{"compound": "AlSc3B", "space_group": "Pm-3m, cubic", "method": "ML-DFT-r2SCAN", "net spin moment [Bohr magnetons per atom]": 0.014}
{"compound": "Ce3In6As3Se8S3", "space_group": "C2", "method": "ML-DFT-r2SCAN", "net spin moment [Bohr magnetons per atom]": 0.023}
{"compound": "GaAu3Cu2", "space_group": "Cmmm, orthorhombic", "method": "ML-DFT-r2SCAN", "net spin moment [Bohr magnetons per atom]": 0.000}
{"compound": "BeIrKH7", "space_group": "P1, triclinic", "method": "ML-DFT-r2SCAN", "net spin moment [Bohr magnetons per atom]": 0.000}
{"compound": "TbCo3O6", "space_group": "P21/m", "method": "ML-DFT-r2SCAN", "remark": "4f moments left out", "net spin moment [Bohr magnetons per atom]": 0.000}
{"compound": "tricalcium dibismuthide", "space_group": "P-3m1, trigonal", "method": "ML-r²SCAN+rVV10", "net spin moment [Bohr magnetons per atom]": 0.000}
{"compound": "Zr4ONp3", "space_group": "Cmmm, orthorhombic", "method": "ML-DFT-r2SCAN", "net spin moment [Bohr magnetons per atom]": 0.001}
{"compound": "C12H9BrClN3O3", "space_group": "Cc", "method": "ML-r²SCAN+rVV10", "net spin moment [Bohr magnetons per atom]": 0.001}
{"compound": "MgSc2MnCr2O12", "space_group": "P21", "method": "ML-r²SCAN+U", "net spin moment [Bohr magnetons per atom]": 0.177}
{"compound": "FeV2AlO8", "space_group": "P2_1, monoclinic", "method": "ML-DFT-r2SCAN", "net spin moment [Bohr magnetons per atom]": 0.000}
{"compound": "MoNO2F5", "space_group": "P1, triclinic", "method": "ML-r²SCAN+rVV10", "net spin moment [Bohr magnetons per atom]": 0.000}
{"compound": "SnBa3TeSe3", "space_group": "P2/c, monoclinic", "method": "ML-DFT-r2SCAN", "net spin moment [Bohr magnetons per atom]": 0.000}